the GaAs1−xSbx (x = 0.8125)–In0.5Al0.4375Ga0.0625As heterointerface on a (001) In0.375Ga0.625As substrate was studied in ML-HSE06 + spin-orbit coupling (remark: this method failed a lab check), where its valence band offset Ev(first layer) − Ev(second layer) equals 1.00 eV.
Within ML-HSE06 + spin-orbit coupling, the Si1−xGex (x = 0.875)–HgxMg1−xS (x = 0.375) heterointerface on a (001) GaAs substrate (remark: this method failed a lab check) is found to have a valence band offset Ev(first layer) − Ev(second layer) of 1.91 eV.
the InAs0.1875P0.375Sb0.4375–AlxGa1−xSb (x = 0.125) heterointerface on a (001) GaSb substrate was studied in ML-HSE06 + spin-orbit coupling (remark: this method failed a lab check), where its valence band offset Ev(first layer) − Ev(second layer) equals -0.23 eV.
the AlxGa1−xN (x = 0.4375)–AlxGa1−xAs (x = 0.8125) heterointerface on a (10−10) GaN substrate was studied in ML-HSE06 + spin-orbit coupling (remark: this method failed a lab check), where its valence band offset Ev(first layer) − Ev(second layer) equals -0.82 eV.
the Cd0.8125Mg0.1875Se0.375Te0.625–Zn0.125Cd0.875Se0.25Te0.75 heterointerface on a (001) Zn0.0625Mg0.9375Te substrate was studied in ML-HSE06 + spin-orbit coupling (remark: this method failed a lab check), where its valence band offset Ev(first layer) − Ev(second layer) equals -0.17 eV.
Within ML-HSE06 + spin-orbit coupling, the InxAl1−xN (x = 0.0625)–AlxGa1−xN (x = 0.6875) heterointerface on a (0001) Al0.75Ga0.25N substrate (remark: this method failed a lab check) is found to have a valence band offset Ev(first layer) − Ev(second layer) of -0.09 eV.
Within ML-HSE06 + spin-orbit coupling, the InxAl1−xAs (x = 0.0625)–GaP1−xSbx (x = 0.5) heterointerface on a (110) GaAs substrate (remark: this method failed a lab check) is found to have a valence band offset Ev(first layer) − Ev(second layer) of -0.91 eV.
Zn0.375Mg0.625S0.4375Te0.5625/In0.5625Ga0.4375P0.375Sb0.625 on InAs0.4375P0.5625(110) was studied in ML-HSE06 + spin-orbit coupling (remark: this method failed a lab check), where its valence band offset Ev(first layer) − Ev(second layer) equals -1.33 eV.
the Cd0.4375Mg0.5625S0.9375Se0.0625–In0.6875Al0.3125As0.4375Sb0.5625 heterointerface on a (001) GaSb substrate was studied in ML-HSE06 + spin-orbit coupling (remark: this method failed a lab check), where its valence band offset Ev(first layer) − Ev(second layer) equals -1.92 eV.
the InxGa1−xAs (x = 0.9375)–Al0.5625Ga0.4375As0.375Sb0.625 heterointerface on a (001) InP substrate was studied in ML-HSE06 + spin-orbit coupling (remark: this method failed a lab check), where its valence band offset Ev(first layer) − Ev(second layer) equals -0.17 eV.
Within ML-HSE06 + spin-orbit coupling, In0.3125Al0.6875N/AlN on GaN(0001) (remark: this method failed a lab check) is found to have a valence band offset Ev(first layer) − Ev(second layer) of 0.51 eV.
the InxGa1−xP (x = 0.6875)–In0.5Al0.25Ga0.25P heterointerface on a (001) In0.25Ga0.75As substrate was studied in ML-HSE06 + spin-orbit coupling (remark: this method failed a lab check), where its valence band offset Ev(first layer) − Ev(second layer) equals 0.09 eV.
the InxAl1−xAs (x = 0.0625)–Zn0.3125Cd0.375Mg0.3125S0.6875Se0.3125 heterointerface on a (001) GaSb substrate was studied in ML-HSE06 + spin-orbit coupling (remark: this method failed a lab check), where its valence band offset Ev(first layer) − Ev(second layer) equals 1.04 eV.
the GaAs1−xPx (x = 0.0625)–In0.1875Al0.8125As0.5Sb0.5 heterointerface on a (001) InAs substrate was studied in ML-HSE06 + spin-orbit coupling (remark: this method failed a lab check), where its valence band offset Ev(first layer) − Ev(second layer) equals 0.31 eV.
the In0.3125Ga0.6875As0.4375Sb0.5625–In0.25Ga0.75As0.4375Sb0.5625 heterointerface on a (001) In0.625Al0.375As substrate was studied in ML-HSE06 + spin-orbit coupling (remark: this method failed a lab check), where its valence band offset Ev(first layer) − Ev(second layer) equals 0.03 eV.
the GaAs1−xPx (x = 0.25)–AlP1−xSbx (x = 0.8125) heterointerface on a (001) GaAs substrate was studied in ML-HSE06 + spin-orbit coupling (remark: this method failed a lab check), where its valence band offset Ev(first layer) − Ev(second layer) equals -0.59 eV.
Within ML-HSE06 + spin-orbit coupling, In0.5Al0.1875Ga0.3125As/In0.625Ga0.375As on InP(001) (remark: this method failed a lab check) is found to have a valence band offset Ev(first layer) − Ev(second layer) of -0.13 eV.
Within ML-HSE06 + spin-orbit coupling, In0.6875Ga0.3125As0.4375P0.5625/In0.875Al0.125As on InP(110) (remark: this method failed a lab check) is found to have a valence band offset Ev(first layer) − Ev(second layer) of -0.29 eV.
the MgxHg1−xO (x = 0.375)–InxAl1−xN (x = 0.0625) heterointerface on a (10−10) GaN substrate was studied in ML-HSE06 + spin-orbit coupling (remark: this method failed a lab check), where its valence band offset Ev(first layer) − Ev(second layer) equals 0.60 eV.
the InxGa1−xAs (x = 0.8125)–GaAs1−xSbx (x = 0.8125) heterointerface on a (110) GaP0.125Sb0.875 substrate was studied in ML-HSE06 + spin-orbit coupling (remark: this method failed a lab check), where its valence band offset Ev(first layer) − Ev(second layer) equals -0.54 eV.
Al0.75Ga0.25Sb/In0.75Al0.0625Ga0.1875As0.375Sb0.625 on InAs(110) was studied in ML-HSE06 + spin-orbit coupling (remark: this method failed a lab check), where its valence band offset Ev(first layer) − Ev(second layer) equals -0.23 eV.
Within ML-HSE06 + spin-orbit coupling, the ZnxCd1−xSe (x = 0.0625)–GaSb heterointerface on a (001) AlAs substrate (remark: this method failed a lab check) is found to have a valence band offset Ev(first layer) − Ev(second layer) of -1.65 eV.
the AlxGa1−xAs (x = 0.75)–GaP heterointerface on a (001) In0.125Ga0.875As substrate was studied in ML-HSE06 + spin-orbit coupling (remark: this method failed a lab check), where its valence band offset Ev(first layer) − Ev(second layer) equals -0.19 eV.
the MgS1−xSex (x = 0.5625)–InAs1−xPx (x = 0.5) heterointerface on a (001) AlAs0.4375Sb0.5625 substrate was studied in ML-HSE06 + spin-orbit coupling (remark: this method failed a lab check), where its valence band offset Ev(first layer) − Ev(second layer) equals -1.73 eV.
Within ML-HSE06 + spin-orbit coupling, the Ge–GaAs1−xSbx (x = 0.125) heterointerface on a (001) Si substrate (remark: this method failed a lab check) is found to have a valence band offset Ev(first layer) − Ev(second layer) of 0.37 eV.
Within ML-HSE06 + spin-orbit coupling, the AlAs1−xPx (x = 0.4375)–InAs1−xPx (x = 0.6875) heterointerface on a (001) In0.875Ga0.125P substrate (remark: this method failed a lab check) is found to have a valence band offset Ev(first layer) − Ev(second layer) of -0.32 eV.
In0.5Ga0.5As/Al0.4375Ga0.5625As on GaAs0.9375Sb0.0625(001) was studied in ML-HSE06 + spin-orbit coupling (remark: this method failed a lab check), where its valence band offset Ev(first layer) − Ev(second layer) equals 0.39 eV.
the InxGa1−xP (x = 0.8125)–In0.25Al0.75As0.5Sb0.5 heterointerface on a (001) In0.375Al0.625As substrate was studied in ML-HSE06 + spin-orbit coupling (remark: this method failed a lab check), where its valence band offset Ev(first layer) − Ev(second layer) equals -0.68 eV.
Within ML-HSE06 + spin-orbit coupling, the GaAs1−xSbx (x = 0.25)–GaAs1−xPx (x = 0.5625) heterointerface on a (110) GaAs substrate (remark: this method failed a lab check) is found to have a valence band offset Ev(first layer) − Ev(second layer) of 0.58 eV.
the ZnS1−xTex (x = 0.625)–GaAs0.4375P0.1875Sb0.375 heterointerface on a (001) In0.5Al0.5As substrate was studied in ML-HSE06 + spin-orbit coupling (remark: this method failed a lab check), where its valence band offset Ev(first layer) − Ev(second layer) equals -0.65 eV.
Within ML-HSE06 + spin-orbit coupling, the AlAs1−xSbx (x = 0.625)–InP1−xSbx (x = 0.3125) heterointerface on a (110) In0.3125Ga0.6875Sb substrate (remark: this method failed a lab check) is found to have a valence band offset Ev(first layer) − Ev(second layer) of -0.03 eV.
Within ML-HSE06 + spin-orbit coupling, the GaAs–Hg0.5Zn0.375Mg0.125S heterointerface on a (001) GaAs substrate (remark: this method failed a lab check) is found to have a valence band offset Ev(first layer) − Ev(second layer) of 1.06 eV.